| Crystal | Symmetry | Case | Functional | Remark | Result |
|---|---|---|---|---|---|
| omega-Hf | - | dilute Cu impurity | ML-r²SCAN | - | heat of solution ΔH_sol from the pure element 0.7 eV |
| HfTeO | No. 156 | - | ML-r2SCAN+rVV10 | - | incompressibility 58 GPa |
| InAs₁₋ₓPₓ (x = 0.8125)/GaAs₁₋ₓSbₓ (x = 0.9375) interface on a (110) In₀.₈₁₂₅Ga₀.₁₈₇₅P substrate | - | - | ML-HSE06 + SOC | this method failed a lab check | valence band offset (InAs₀.₁₈₇₅P₀.₈₁₂₅ relative to GaAs₀.₀₆₂₅Sb₀.₉₃₇₅) -1.1 eV |
| BaSrMgSi₃O₉ | No. 47 | - | ML-HSE | - | estimated band gap 6.3 eV |